Mg3FeInN4 (P1) by ML-r2SCANh → predicted energy gap 2.0 eV
Zr2Co5 (C2/m), (112) surface by ML-r2SCAN meta-GGA → WF 4.1 eV